Estimated by a model fitted to DFT

At the ML-estimated r²SCAN+rVV10 level, the tetragonal V$_{3}$B$_{2}$ (110)/cubic InP (110) interface (remark: this method failed a lab check: work of separation) shows a work of separation of 3.2 J/m². At the ML-estimated r²SCAN+rVV10 level, Ti(0001) on LiYF4(112) (scheelite structure) (remark: this method failed a lab check: a work of adhesion's change between two substrates) shows a work of separation of 1.09 J/m². At the ML-estimated r²SCAN+rVV10 level, the FeSi-type PdGa (110)/B2 ThTe (111) interface shows a work of separation of 3.04 J/m². At the ML-estimated r²SCAN+rVV10 level, Ca (111) bonded to Sn-terminated Zr$_{2}$SnC (0001) (remark: this method has passed no lab check, and failed one on pairs that react) shows a work of separation of 2.4 J/m². According to ML-estimated r²SCAN+rVV10, the tetragonal CdSnAs$_{2}$ (110)/cubic InAs (110) interface has a work of separation of 1.34 J/m². According to ML-estimated r²SCAN+rVV10, Fm-3m Cu(111) on I4/m Nb4N5(001) has a work of separation of 1.83 J/m². At the ML-estimated r²SCAN+rVV10 level, the monoclinic Pt$_{6}$Si$_{5}$ (001)/cubic CsF (100) interface (remark: this method failed a lab check: work of separation) shows a work of separation of 0.41 J/m². At the ML-estimated r²SCAN+rVV10 level, the cubic LaS (100)/face-centered cubic Al (111) interface shows a work of separation of 1.22 J/m². According to ML-estimated r²SCAN+rVV10, the hexagonal LaZn$_{5}$ (0001)/orthorhombic GeS (100) interface (remark: this method failed a lab check: work of separation) has a work of separation of 0.9 J/m². At the ML-estimated r²SCAN+rVV10 level, the orthorhombic Ge$_{2}$ON$_{2}$ (110)/B3 BeTe (110) interface shows a work of separation of 0.71 J/m². According to ML-estimated r²SCAN+rVV10, the body-centered cubic W (110)/hexagonal WC (10$\bar{1}$0) interface has a work of separation of 5.9 J/m². According to ML-estimated r²SCAN+rVV10, the trirutile ZnSb$_{2}$O$_{6}$ (100)/orthorhombic InI (010) interface has a work of separation of 0.6 J/m². At the ML-estimated r²SCAN+rVV10 level, the Fe2P-type Pd$_{2}$Si (0001)/orthorhombic Y$_{4}$C$_{5}$ (010) interface shows a work of separation of 3 J/m². According to ML-estimated r²SCAN+rVV10, Fm-3m Rb2PtCl6(111) on R-3m KErS2(0001) has a work of separation of 0.41 J/m². At the ML-estimated r²SCAN+rVV10 level, the MgCu2-type ZrW$_{2}$ (100)/cubic MgAu (111) interface shows a work of separation of 3.42 J/m². At the ML-estimated r²SCAN+rVV10 level, Pd (001) bonded to NaF (001) (remark: this method failed a lab check: a work of adhesion's change between two substrates) shows a work of separation of 0.46 J/m². According to ML-estimated r²SCAN+rVV10, Fm-3m Co2MnSi(211) on Cmcm CaAg(010) has a work of separation of 2.46 J/m². At the ML-estimated r²SCAN+rVV10 level, P213 CoSi(100) on Fm-3m LiBr(100) (remark: this method failed a lab check: work of separation) shows a work of separation of 0.39 J/m². At the ML-estimated r²SCAN+rVV10 level, the body-centered cubic Nb (100)/pyrochlore La$_{2}$Sn$_{2}$O$_{7}$ (100) interface (remark: this method failed a lab check: work of separation) shows a work of separation of 3.04 J/m². At the ML-estimated r²SCAN+rVV10 level, the orthorhombic CsO (011)/trigonal La$_{2}$O$_{2}$Se (01$\bar{1}$1) interface shows a work of separation of 0.28 J/m². According to ML-estimated r²SCAN+rVV10, the hexagonal TaB$_{2}$ (0001)/body-centered cubic Mo (111) interface has a work of separation of 4.99 J/m². At the ML-estimated r²SCAN+rVV10 level, the cubic BaMoO$_{3}$ (100)/hexagonal Ti (0001) interface shows a work of separation of 4.11 J/m². According to ML-estimated r²SCAN+rVV10, the tetragonal Ti$_{5}$Si$_{4}$ (001)/tetragonal Mn$_{2}$Au (001) interface has a work of separation of 3.43 J/m². According to ML-estimated r²SCAN+rVV10, Pm-3m PdCu3(111) on P63/mmc Tc(10-10) has a work of separation of 4.07 J/m². According to ML-estimated r²SCAN+rVV10, the tetragonal CuMnAs (001)/face-centered cubic Al (100) interface has a work of separation of 3.12 J/m². According to ML-estimated r²SCAN+rVV10, the orthorhombic Cu$_{3}$Ge (001)/orthorhombic LiB$_{3}$O$_{5}$ (210) interface (remark: this method failed a lab check: work of separation) has a work of separation of 0.5 J/m². According to ML-estimated r²SCAN+rVV10, the hexagonal MoN (11$\bar{2}$0)/CuAu-type NbIr (101) interface has a work of separation of 4.12 J/m². At the ML-estimated r²SCAN+rVV10 level, the tetragonal Ta$_{2}$Se (001)/MgCu2-type HfMo$_{2}$ (100) interface shows a work of separation of 1.9 J/m². According to ML-estimated r²SCAN+rVV10, Ag (001) bonded to ZrSi (111) (remark: this method has passed no lab check, and failed one on pairs that react) has a work of separation of 2.17 J/m². At the ML-estimated r²SCAN+rVV10 level, Fddd Sc2Se3(001) on C2/m As2Te3(100) shows a work of separation of 0.26 J/m². At the ML-estimated r²SCAN+rVV10 level, the pyrite-type PdAs$_{2}$ (100)/cubic CsPbBr$_{3}$ (100) interface (remark: this method failed a lab check: work of separation) shows a work of separation of 0.49 J/m². At the ML-estimated r²SCAN+rVV10 level, the orthorhombic Cu$_{2}$SnTe$_{3}$ (010)/rhombohedral RbSmO$_{2}$ (10$\bar{1}$4) interface (remark: this method failed a lab check: work of separation) shows a work of separation of 0.58 J/m².